Estimates for ideal, clean interfaces

| crystal | functional | remark | W_sep [J/m^2] |
|---|---|---|---|
| orthorhombic W2C (010) covered by cubic Cu3Au (110) | estimated r2SCAN+rVV10 | - | 3.64 |
| cubic ZnSe2 (110) covered by orthorhombic Pd3S (001) | estimated r2SCAN+rVV10 | this method failed a lab check: work of separation | 1.67 |
| Pnma Ni3B(010) on Pnma BaI2(100) | estimated r2SCAN+rVV10 | this method failed a lab check: work of separation | 0.99 |
| monoclinic LuNbO4 (010) covered by chalcopyrite CaGeN2 (110) | estimated r2SCAN+rVV10 | - | 1.2 |
| monoclinic Sr2Ru3O10 (100) covered by fcc Pt (100) | estimated r2SCAN+rVV10 | - | 1.55 |
| hexagonal V2AlC (0001) covered by cubic CoAl (111) | estimated r2SCAN+rVV10 | - | 5.23 |
| tetragonal Ti5Se4 (110) covered by rhombohedral Ni3S2 (01-12) | estimated r2SCAN+rVV10 | - | 1.35 |
| orthorhombic GeF2 (100) covered by cubic Cs2TeBr6 (100) | estimated r2SCAN+rVV10 | - | 0.25 |